At the ML-r²SCAN level, La₃Ru₃In [Cmcm] shows an E_form of -0.3 eV per atom.
At the ML-r²SCAN level, La₂Mg₂ZrIn₃Ni₄ [R3̄m] shows an ω_p of 3.1 eV.
At the ML-r²SCAN level, Ca2Mg2SiGe [R3m] shows a r2SCAN electronic dielectric constant of 14.
According to ML-r²SCAN, crystalline AgMo/a-ZrO₂ (remark: a learned potential made the glass; this method failed a lab check) has an effective work function of the metal on the dielectric of 3.9 eV.
At the ML-r²SCAN level, manganese mononitride [R3̄c] shows a bulk modulus B_0 of 176 GPa.
According to ML-r2SCAN with HSE06 band edges, S vacancy in CaTiS3 [Pnma] (in the growth that favours it most) (remark: further charges may be stable) has a defect formation enthalpy with the Fermi energy at midgap of 0.1 eV.
According to ML-r2SCAN and r2SCAN+rVV10, PbYO₃Cl [Pnma] has a total (electronic + ionic) dielectric constant of 14.
According to ML-r²SCAN, AuGaO₂ [R3̄m] has an electronic part of the relative permittivity (ε_el) of 7.5.